Estimated by a model fitted to DFT

Crystal & Theory & Work of separation [J/m²] \\
\hline
R-3m Ba3P2O8(0001) on R-3c IrF3(01-12) & surrogate r2SCAN+rVV10 & 0.49 \\
PtTe(0001) (R$\bar{3}$m) grown on Sr$_2$Nb$_5$O$_9$(001) (P4/mmm) & surrogate r2SCAN+rVV10 & 1.1 \\
ScPt(110) (Pm$\bar{3}$m) grown on Ti$_5$Si$_4$(101) (P4$_1$2$_1$2) & surrogate r2SCAN+rVV10 & 2.97 \\
P63/mmc Zr3Al3C5(0001) on Pm-3m TmIn3(111) & surrogate r2SCAN+rVV10 & 2.25 \\